Approximate values from a learned model for real and hypothetical materials (not first-principles results)

At the ML-DFT (r2SCAN) level, CoCu8V2 [#12] shows a magnetic moment per atom of 0.00 μ_B/atom.